To the reader: each result here is what a machine-learned model estimates the named functional would give, not a calculation or measurement. Some random noise has been added.

The predicted segregation energy for the Be-on-Si substitution at an interface site in the ZrGe/Si(001) stack (remark: an idealized interface), using estimated r2SCAN, is -2.5 eV.
The estimated r2SCAN result for the interfacial segregation energy (energy at the preferred interface site, taking the semiconductor interior as zero) of the Au/Si(001) interface with the Li_i defect (remark: an idealized interface) is about -1.34 eV.
The estimated r2SCAN result for the segregation energy (dopant energy at the best interface site minus that inside the semiconductor) of a single Cr interstitial at the interface between Nb and Ge(001) (remark: an idealized interface) is -2.6 eV.
For the Zn-on-Si substitution located at the Si(111)/VGe2 boundary (remark: an idealized interface), the segregation energy (energy change on moving the dopant from inside the semiconductor to its most stable interface site) expected from estimated r2SCAN is -1.9 eV.
If you need the dopant segregation energy (best interface site relative to the semiconductor interior, negative if the interface is preferred) for an interface between Mo2C and Si(110) containing one As atom in place of a host Si atom (remark: an idealized interface), estimated r2SCAN gives -1.09 eV.
Method: estimated r2SCAN; property: energy of segregation (dopant at the optimal interface site minus dopant in the semiconductor); structure: a single Ge atom replacing Si at the boundary between Si(111) and a film of Mg2La (remark: an idealized interface); value: -0.55 eV.
According to estimated r2SCAN, the solute segregation energy (energy with the dopant at its preferred interface site less that with it in the semiconductor) for the Co interstitial at the junction of Hf4CuSi4 and Si(001) (remark: an idealized interface) equals -2.51 eV.
Result for the vanadium interstitial at the interface of Si(110) with an overlayer of Nb2Se3 (remark: an idealized interface), estimated r2SCAN level, segregation energy (best interface site versus semiconductor bulk, negative values favour pile-up): -1.61 eV.
We consider one Ni atom in an interstitial position where RhSi meets Si(110) (remark: an idealized interface), for which the estimated r2SCAN segregation energy (final minus initial energy as the dopant leaves the semiconductor interior for the best interface site) is -1.2 eV.
Turning to the Y5Ge3 (Mn5Si3 type)/Si(111) interface with interstitial Li (remark: an idealized interface), the estimated r2SCAN interfacial dopant segregation energy amounts to -0.6 eV.
We report the estimated r2SCAN segregation energy per atom (most stable interface position minus a position inside the semiconductor) for the vanadium interstitial at the plane of contact between Pb and Si(001) (remark: an idealized interface) as about -0.1 eV.
According to estimated r2SCAN, the dopant segregation energy for one C atom in an interstitial position at the junction of amorphous SiO2 and Si(001) (remark: an idealized interface; a learned potential made the glass) equals about -0.9 eV.
Note that the estimated r2SCAN segregation energy (minimum dopant energy over interface sites minus its energy within the semiconductor) for a single Bi atom replacing Ge sitting between the LaZn5 film and the Ge(001) surface (remark: an idealized interface) is about -1.4 eV.
